According to ML-r2SCAN+rVV10, a Rh(111) coating on B-ended HfB₂(0001) (remark: this method failed a lab check) has an ideal work of separation of 5.24 J/m2.